Read every value below as a machine-learned estimate of what the stated method would give, not as a calculation or measurement. Some random noise has been added.

Surrogate HSE06 predicts the total neutral-cluster binding energy for a vacancy decorated with one In and two Bi on adjacent substitutional sites in Si (Fd-3m) to be 5.2 eV.
The surrogate HSE06 functional places the pairwise binding energy for the nearest-neighbour configuration of substitutional Li on the Si site and substitutional Be in Si (Fd-3m) (remark: all defects neutral) at 1.6 eV.
For a vacant Si site as a nearest neighbour of substitutional Zn on the Si site in SiGe, ordered as zinc blende (the real alloy is random) (remark: all defects neutral), the surrogate HSE06 pair binding energy is 1.2 eV.
Note that the surrogate HSE06 neutral complex binding energy for the first-neighbour pair formed by one Cr atom in an interstitial position and Ca on the Ge sublattice in SiGe, ordered as zinc blende (the real alloy is random) is 2.22 eV.
Question: For a single Cr interstitial held at a vacant site bordered by two Ge in substitutional positions in silicon, what is the interstitial trapping energy (energy before capture minus energy after, neutral charge states throughout) in surrogate HSE06? Answer: 3.1 eV.
Note that the surrogate HSE06 pair binding strength (energy by which the neutral pair lies below its separate neutral constituents) for a pair of adjacent defects in SiGe (F-43m) comprising P occupying one Ge site and one Nb atom in place of a host Si atom is about 0.9 eV.
The predicted cluster binding energy (isolated neutral vacancy and dopants minus the neutral cluster) for a vacancy decorated with two S and two Se on adjacent substitutional sites in Si, using surrogate HSE06, is 10.4 eV.
The surrogate HSE06 pair stabilization energy (energy saved by combining two neutral defects into a neutral complex) for interstitial Li next to a single Li interstitial in silicon is 0.35 eV.
For an interstitial Cu atom with an extra Co atom between lattice sites as its nearest neighbour in Si (Fd-3m), the pair stabilization energy (energy saved by combining two neutral defects into a neutral complex) expected from surrogate HSE06 is about 0.7 eV.
